The numbers that follow are not calculations or measurements: all are machine-learned estimates of what the specified method would give. Some random noise has been added.

Entry for an interface holding 9.3 atoms of carbon per square nanometre between Co(0001) and rutile-type TiO$_{2}$(101) (remark: this method failed a lab check: a work of adhesion's change between two substrates): ML-r2SCAN+rVV10 relaxed separation work = about 0.8 J m-2.
At the ML-r2SCAN level, the relaxed separation energy per unit area for the Ir(001)/LiF(110) interface after the addition of chromium at a dose of 9.0e14 cm^-2 (remark: not checked against measurements) is 1.36 J m-2.
The ML-r2SCAN data give the relaxed film-substrate work of separation for Cr(110) on PbWO$_{4}$(101) with hydrogen at 6.5 atoms per nm² trapped beneath the film (remark: not checked against measurements) as 0.6 J m-2.
Evaluating the relaxed film-substrate work of separation for the W(110)-on-Pd$_{2}$Si(11$\bar{2}$1) interface carrying phosphorus at an areal density of 3.8 nm^-2 (remark: not checked against measurements) with ML-r2SCAN gives about 1.9 J m-2.
The relaxed separation work (lower of the values for leaving the impurity on the film or on the substrate) obtained with ML-r2SCAN for VSi-terminated V$_{3}$Si(001) coated with Cr(110), with boron at an areal density of 8.4 nm^-2 at the boundary (remark: not checked against measurements) is 4.84 J m-2.
The value we adopt for the ML-r2SCAN+rVV10 work of separation (relaxed, with the impurity staying on whichever surface gives the lower energy) of the Ti(0001)/Al-terminated Ti$_{2}$AlC(0001) junction incorporating fluorine impurities at 1.1e15 cm⁻² (remark: this method has passed no lab check, and failed one on pairs that react) is 0.5 J m-2.
The ML-r2SCAN+rVV10 value of the work of separation after relaxation for the Bi(0001)/WO$_{3}$(001) junction incorporating 9.2e14 atoms/cm² of sulfur (remark: this method failed a lab check: a work of adhesion's change between two substrates) is about 0.39 J m-2.
In the ML-r2SCAN+rVV10 description of Os(0001)/WO$_{3}$(001) with 4.6e14 carbon atoms per square centimetre between film and substrate (remark: this method failed a lab check: a work of adhesion's change between two substrates), the relaxed separation energy per unit area is 0.7 J m-2.
We consider the interface between Re(0001) and baddeleyite-type ZrO$_{2}$($\bar{1}$11) containing sulfur impurities at 1.4e15 cm⁻² (remark: this method failed a lab check: a work of adhesion's change between two substrates), for which the ML-r2SCAN+rVV10 relaxed separation energy per unit area is 0.6 J m-2.
ML-r2SCAN+rVV10 relaxed work of separation (cost per unit area of detaching the film, with the impurity on the more favourable face) for Rh(001) in contact with B-terminated NbB$_{2}$(0001) across an interface containing boron at an areal density of 7.7 nm^-2 (remark: this method has passed no lab check, and failed one on pairs that react): about 2.95 J m-2.
